Estimated by a model fitted to DFT

When cubic LaRu$_{2}$(100)/tetragonal ZrH$_{2}$(101) is calculated with ML-estimated r²SCAN+rVV10, the work of separation is 2.49 J/m².
When I41/amd Sn(100) on P3121 GeO2(10-10) is calculated with ML-estimated r²SCAN+rVV10 (remark: this method failed a lab check: work of separation), the work of separation is 1.6 J/m².